These calculated values have been blurred a little, so none is exact

approximate HSE gives La on the Hf site complexed with La on the Hf site in monoclinic hafnium oxide (space group P21/c) (remark: the host may rearrange around La_Hf–La_Hf(0)) a trap level E_t − E_v (0/2-) of 1.74 eV.